Calculated results with some random noise added

approximate hybrid DFT (HSE06) run on 4H-SiC (P63mc), C vacancy finished: transition level below conduction band (-1/-2) = -0.17 eV